# Estimates from a network trained on simulations for possibly hypothetical materials (not calculations)

Within ML-DFT (r2SCAN), Zr2Au7 (C2/m) is found to have an unscreened free-carrier plasma energy ħω_p of 3.7 eV.